A fitted model's guesses for real and hypothetical materials (not first-principles results).

* CdS(101̄0) (P6₃mc)/Si(111) (Fd3̄m) junction, coincidence cell 3: ML-r²SCAN+rVV10 shortest distance across 2.20 Å
* Nb₂RuPd (P4/mmm): ML-DFT (r2SCAN) resistivity times mean free path 8.1 ×10⁻¹⁶ Ω m²
* MgIrCu (P6̄2m): ML-DFT (r2SCAN) reflectance (dip in reflectance) 50.9 %
* Ni10AgSn4Se (Immm): ML-DFT (r2SCAN) sunlight absorbed by an opaque piece 40.1 %
* NdP₃O₉ (C222₁): ML-DFT (r2SCAN) hole density of states mass 7.4 m_e
* Ti₅H₁₄N₂O₇Se₂V (P2₁): ML-r²SCAN+rVV10 predicted least direct gap slope with log volume 0.51 eV
* CuNb2F12 (P-1): ML-r²SCAN+rVV10 elastic constant (C12) 12 GPa
* Sc₃Sn₂Si₃ (C2/c): ML-DFT (r2SCAN) interband ε2 (3 eV) 17.4
* GeVO₄ (I4₁/amd): ML-DFT (r2SCAN) magnetic moment 0.001 μB/atom
* Bi₃Si₂O₈I (C2/c): ML-DFT (r2SCAN) mean sound speed 2.49 km/s
* Cu₄Mn₃O₁₀ (Cmce): ML-hybrid DFT (HSE06) refractive index 2.63
* CuCrV₄O₁₂ (P1): ML-r²SCAN+U distance to the next valence band of its spin 0.371 eV
* Cs₃BiSb₂O₆ (P3̄m1): ML-r²SCAN shifted to the HSE06 gap refractive index at 589 nm 2.23
* SrPt₅Fe₇ (Imm2): ML-DFT (r2SCAN) density 12.1 g/cm³
* Nd₃Ga₂Ni₆Ag₄ (Pmmm): ML-DFT (r2SCAN) interband ε2 (5 eV) 5.64
* LiFeSb₄Se₈ (F4̄3m): ML-DFT (r2SCAN) zero point energy 23.6 meV/atom